Machine-learning estimates, not calculations

Crystal  Symmetry  Case  Theory  Result
wurtzite AlN  -  one H atom in an interstitial position in the first coordination shell of one Ga atom in place of a host Al atom  estimated HSE06  complex binding energy, Ga_Al(0) + H_i(+1) → Ga_Al–H_i(+1) 0.16 eV
beta-Si3N4  -  Hf_Si-Na_Si complex  ML-estimated HSE06  binding energy for Hf_Si(0) + Na_Si(+1) → Hf_Si–Na_Si(+1) 0.61 eV
B1 MgO  -  Li substituting for Mg adjacent to an interstitial Co atom  surrogate HSE06  binding energy associated with Li_Mg(-1) + Co_i(+2) → Li_Mg–Co_i(+1) 1.38 eV
baddeleyite-type HfO2  -  N on O's site next to a vacancy of O  ML-predicted HSE06  reaction energy gain for N_O(+4) + v_O(+2) → N_O–v_O(+6) -1.09 eV
wurtzite ZnO  -  Y_Zn-C_i complex  ML-estimated HSE06  binding energy for E_F pinned at the valence band's top -1.04 eV
θ-Al2O3  -  N_O substitutional defect and Ga substituting for Al on neighbouring sites  ML-predicted HSE06  binding energy (positive if they attract) (Ga_Al(0) + N_O(+1) → Ga_Al–N_O(+1)) 0.02 eV
hexagonal La2O3  -  W_La-F_i complex  estimated HSE06  binding energy for W_La(-1) + F_i(-1) → W_La–F_i(-2) 0.27 eV
rutile TiO2  -  extra Na atom between lattice sites with Al on the Ti sublattice as its nearest neighbour  surrogate HSE06  complex binding energy for total charge 0 0.15 eV
diamond cubic Si  Fd-3m  first-neighbour pair formed by an interstitial Na atom and the F interstitial  ML-estimated HSE06  binding energy (attraction positive) for F_i(+1) + Na_i(+1) → F_i–Na_i(+2) -0.15 eV
zinc-blende GaSb  F-43m  substitutional F on the Sb site with a single Zn atom replacing Ga as its nearest neighbour  estimated HSE06  complex binding energy for total charge +1 0.82 eV
3C-SiC  -  Be substituting for Si as a nearest neighbour of Cl substituting for C  estimated HSE06  binding energy for E_F pinned at the conduction band's bottom 3.13 eV
wurtzite GaN  -  Ge occupying one Ga site with Na substituting for Ga as its nearest neighbour  surrogate HSE06  energy gain upon Ge_Ga(+1) + Na_Ga(0) → Ge_Ga–Na_Ga(+1) 0.35 eV